{"formula": "Ra8Bi4SbAs3O24", "sg": "C2/m", "case": "P on Sb's site, in the growth that favours it most", "xc": "ML-r²SCAN with HSE06 band edges", "remark": "further charges may be stable", "formation energy with Fermi level in mid gap [eV]": 1.47}
{"formula": "P-62m Pt2Ge(10-10) on Fm-3m ScAs(100)", "xc": "ML-r²SCAN+rVV10", "remark": "this method failed a lab check", "work of separation [J/m²]": 1.97}
{"formula": "a-Si0.24Sb0.08Te0.2Se0.48", "xc": "ML-r²SCAN with HSE06's shift", "remark": "a learned potential made the glass; this method failed a lab check", "estimated Tauc gap [eV]": 1.58}
{"formula": "ScCu2Y2(100)", "sg": "Cmmm, orthorhombic", "xc": "ML-r²SCAN+rVV10", "surface energy [J/m2]": 1.39}
{"formula": "InSb2O4Br(001)", "sg": "P4212, tetragonal", "xc": "ML-r2SCAN", "ionization potential [eV]": 6.57}
{"formula": "PbSnI2Br2", "sg": "Pnnm, orthorhombic", "xc": "ML-r²SCAN+rVV10", "electron effective mass [m_e]": 0.54}
{"formula": "Ni2HoGe2", "sg": "I4/mmm, tetragonal", "xc": "ML-HSE06", "remark": "4f levels left out", "estimated band gap [eV]": 0.00}
{"formula": "BeZnMgS3", "sg": "Pmn21, orthorhombic", "xc": "ML-r2SCAN", "mean lattice thermal conductivity with one isotope of each element at 300 K by the Boltzmann equation in r2SCAN [W/(m K)]": 13.8}
{"formula": "Au3Co in contact with a-HfO2", "xc": "ML-r2SCAN", "remark": "a learned potential made the glass", "unrelaxed work of separation [J/m²]": 0.81}
{"formula": "chromium sulfur bromide (CrSBr)", "sg": "F-43m, cubic", "case": "(211)-oriented surface", "xc": "ML-r2SCAN", "ionization potential [eV]": 5.87}
{"formula": "Ir4Zr5Ge10(110)", "sg": "P4/mbm, tetragonal", "xc": "ML-r2SCAN", "surface energy [J/m2]": 1.52}
{"formula": "vanadium dihydride (110) [Fm-3m] deposited on gallium oxide (100) [C2/m]", "xc": "ML-r²SCAN+rVV10", "remark": "this method failed a lab check", "work of separation [J/m²]": 1.34}
{"formula": "Mg-terminated potassium magnesium fluoride (001) (cubic perovskite structure) covered by thallium(0001)", "xc": "ML-r²SCAN+rVV10 with HSE06 band edges", "electron barrier [eV]": 4.08}
{"formula": "a-Al0.83Y0.17O1.5", "xc": "ML-r2SCAN", "remark": "a learned potential made the glass", "formation energy [eV/atom]": -3.24}
{"formula": "Sc4SnSe2S", "sg": "P2/m, monoclinic", "xc": "ML-r2SCAN", "plasma frequency [eV]": 3.53}
{"formula": "Rh5SnNb3", "sg": "P6/mmm, hexagonal", "xc": "ML-r²SCAN+rVV10", "plasma frequency [eV]": 3.54}